Surrogate-model predictions

fluorite-type CaF$_{2}$, hafnium–vacancy pair moving on the calcium sublattice, 2- charge state by surrogate r2SCAN => migration barrier 2.42 eV
zinc blende GaP, tellurium interstitial migration, neutral charge state by estimated r2SCAN => migration barrier 0.97 eV
GaSb [F-43m], Na migration by the vacancy mechanism, zinc-blende, on Ga's site, paired with a vacancy of Ga, charge -3 by surrogate r2SCAN => migration barrier 1.99 eV
zinc blende ZnS, aluminum interstitial migration, 1+ charge state by ML-estimated r2SCAN => migration barrier 1.09 eV
zinc blende CdTe, tantalum interstitial migration, 2+ charge state by estimated r2SCAN => migration barrier 1.24 eV
3C-SiC, tungsten interstitial migration, 3+ charge state by ML-HSE06 => migration barrier 2.43 eV
diamond-cubic Si, antimony–vacancy pair moving on the silicon sublattice, 2- charge state by surrogate r2SCAN => migration barrier 1.35 eV
bulk 2H-WS$_{2}$, germanium interstitial migration, 2- charge state by ML-estimated HSE06 => migration barrier 1.01 eV
tetragonal ZrO$_{2}$, platinum interstitial migration, neutral charge state by ML-r2SCAN => migration barrier 1.52 eV
zinc blende GaAs, tantalum interstitial migration, 2+ charge state by ML-estimated r2SCAN => migration barrier 1.84 eV
rutile TiO$_{2}$, gallium interstitial migration, 1+ charge state by ML-r2SCAN => migration barrier 0.8 eV
rock salt MgO, manganese interstitial migration, neutral charge state by ML-r2SCAN => migration barrier 0.25 eV
LiTaO3 [R3c], Na migration by the interstitial mechanism, rhombohedral, charge +1 by ML-predicted r2SCAN => migration barrier 1.77 eV
diamond-cubic C, molybdenum–vacancy pair moving on the carbon sublattice, neutral charge state by ML-r2SCAN => migration barrier 9.15 eV
wurtzite AlN, cadmium interstitial migration, neutral charge state by surrogate HSE06 => migration barrier 0.5 eV
hexagonal La$_{2}$O$_{3}$, selenium interstitial migration, neutral charge state by estimated r2SCAN => migration barrier 0.87 eV